Estimates from a network trained on simulations (not calculations):

a-TiTaTeOx (Ti:Ta:Te = 47:46:7)
functional: ML-r2SCAN+rVV10
remark: a learned potential made the glass
density (d): 6.01 g/cm^3

Cu–Si metallic glass (83 at.% Cu and 17 at.% Si)
functional: ML-r2SCAN
remark: a learned potential made the glass
density (d): 7.98 g/cm^3

a-As–Se–S (43 at.% As, 41 at.% Se and 16 at.% S)
functional: ML-r2SCAN+rVV10
remark: a learned potential made the glass
density (d): 4.10 g/cm^3

amorphous Ga29Sn13Se58
functional: ML-r2SCAN+rVV10
remark: a learned potential made the glass
density (d): 4.98 g/cm^3

a-TaHfBaOx (Ta:Hf:Ba = 70:16:14)
functional: ML-r2SCAN+rVV10
remark: a learned potential made the glass
density (d): 7.60 g/cm^3

a-HfYSnOx (Hf:Y:Sn = 70:25:5)
functional: ML-r2SCAN+rVV10
remark: a learned potential made the glass
density (d): 8.33 g/cm^3

amorphous Al54Hf33As13 oxide
functional: ML-r2SCAN+rVV10
remark: a learned potential made the glass
density (d): 5.82 g/cm^3

a-SiTaLaTeOx (Si:Ta:La:Te = 46:30:19:5)
functional: ML-r2SCAN+rVV10
remark: a learned potential made the glass
density (d): 5.02 g/cm^3

a-Hf-Y-Zr-O-N (cation ratio Hf:Y:Zr = 50:33:17, N/(N+O) = 0.46)
functional: ML-r2SCAN+rVV10
remark: a learned potential made the glass
density (d): 7.56 g/cm^3

amorphous Zr45Hf38Al17 oxide
functional: ML-r2SCAN+rVV10
remark: a learned potential made the glass
density (d): 6.79 g/cm^3

amorphous Si90Co10 oxynitride with 34% N
functional: ML-r2SCAN+rVV10
remark: a learned potential made the glass
density (d): 2.76 g/cm^3

Ta–Ni–B metallic glass (65 at.% Ta, 10 at.% Ni and 25 at.% B)
functional: ML-r2SCAN
remark: a learned potential made the glass
density (d): 14.56 g/cm^3

amorphous hafnium tungsten oxide (W/(Hf+W) = 0.23)
functional: ML-r2SCAN+rVV10
remark: a learned potential made the glass
density (d): 8.29 g/cm^3

amorphous Zn53Mg22In14Ga11 oxide
functional: ML-r2SCAN+rVV10
remark: a learned potential made the glass
density (d): 5.23 g/cm^3

a-Ge–Sb–Se (6 at.% Ge, 5 at.% Sb and 89 at.% Se)
functional: ML-r2SCAN+rVV10
remark: a learned potential made the glass
density (d): 4.33 g/cm^3

a-TiSiInOx (Ti:Si:In = 73:15:12)
functional: ML-r2SCAN+rVV10
remark: a learned potential made the glass
density (d): 3.98 g/cm^3

amorphous Al73Ti23Zn4 oxide
functional: ML-r2SCAN+rVV10
remark: a learned potential made the glass
density (d): 3.45 g/cm^3

amorphous Hf41Zr35Al24 oxide
functional: ML-r2SCAN+rVV10
remark: a learned potential made the glass
density (d): 6.82 g/cm^3

a-Si-Hf-O-N (cation ratio Si:Hf = 79:21, N/(N+O) = 0.49)
functional: ML-r2SCAN+rVV10
remark: a learned potential made the glass
density (d): 4.28 g/cm^3

a-Y-O-N (N/(N+O) = 0.15)
functional: ML-r2SCAN+rVV10
remark: a learned potential made the glass
density (d): 5.04 g/cm^3

Ti–Cu metallic glass (72 at.% Ti and 28 at.% Cu)
functional: ML-r2SCAN
remark: a learned potential made the glass
density (d): 5.53 g/cm^3

amorphous Co40Ni26Nb20W14
functional: ML-r2SCAN
remark: a learned potential made the glass
density (d): 10.83 g/cm^3

a-SiBLaCaOx (Si:B:La:Ca = 58:27:11:4)
functional: ML-r2SCAN+rVV10
remark: a learned potential made the glass
density (d): 2.74 g/cm^3

a-AlGaSiOx (Al:Ga:Si = 48:30:22)
functional: ML-r2SCAN+rVV10
remark: a learned potential made the glass
density (d): 3.52 g/cm^3

W–Zn–B metallic glass (39 at.% W, 22 at.% Zn and 39 at.% B)
functional: ML-r2SCAN
remark: a learned potential made the glass
density (d): 12.75 g/cm^3

amorphous Zr29Ni71
functional: ML-r2SCAN
remark: a learned potential made the glass
density (d): 8.25 g/cm^3

amorphous Hf36Si36La28 oxide
functional: ML-r2SCAN+rVV10
remark: a learned potential made the glass
density (d): 6.03 g/cm^3

a-Ge–Sb–Te–Se (5 at.% Ge, 6 at.% Sb, 7 at.% Te and 82 at.% Se)
functional: ML-r2SCAN+rVV10
remark: a learned potential made the glass
density (d): 4.50 g/cm^3

amorphous Al87Zn13 oxide
functional: ML-r2SCAN+rVV10
remark: a learned potential made the glass
density (d): 3.40 g/cm^3

amorphous Ti37Al33Zr30 oxide
functional: ML-r2SCAN+rVV10
remark: a learned potential made the glass
density (d): 4.25 g/cm^3

a-Al–Sb–Te (10 at.% Al, 77 at.% Sb and 13 at.% Te)
functional: ML-r2SCAN+rVV10
remark: a learned potential made the glass
density (d): 5.82 g/cm^3

a-SiGaZnOx (Si:Ga:Zn = 48:44:8)
functional: ML-r2SCAN+rVV10
remark: a learned potential made the glass
density (d): 3.48 g/cm^3